Output of a DFT surrogate for possibly hypothetical materials.

Q: What does ML-r²SCAN give for intermetallic HfYPd in P4/nmm, No. 129?
A: The plasma frequency is 3.60 eV.

Q: What does ML-r2SCAN with HSE06 band edges give for RhSb on AlN(0001) (remark: this method failed a lab check)?
A: The electron barrier is 2.20 eV.

Task: estimate the ML-HSE result for Si$_{0.72}$Y$_{0.28}$O$_{0.93}$N$_{0.62}$ glass (remark: a learned potential made the glass).
Answer: predicted gap with tail states 4.45 eV

Q: What does ML-r2SCAN+U give for LaMn$_{2}$AlO$_{5}$ (lanthanum manganese aluminum oxide) in P1, No. 1?
A: The energy of formation is -2.86 eV/atom.

Q: What does ML-r²SCAN give for Sr$_{4}$Y$_{2}$Sc$_{2}$S$_{5}$O$_{5}$ in Cmc2$_{1}$, No. 36?
A: The electronic permittivity is 4.62.

Q: What does ML-r²SCAN give for intermetallic RuIn$_{2}$Cu in P4$_{2}$/mnm, No. 136?
A: The bulk modulus is 123 GPa.

Task: estimate the ML-r2SCAN+rVV10 result for (HfO$_{2}$)$_{0.59}$(WO$_{3}$)$_{0.41}$ glass (remark: a learned potential made the glass).
Answer: Young's modulus 76 GPa

Task: estimate the ML-HSE result for Cs$_{3}$Na$_{2}$AlF$_{8}$ (cesium sodium aluminum fluoride) in P-3m1, No. 164.
Answer: predicted band gap 8.30 eV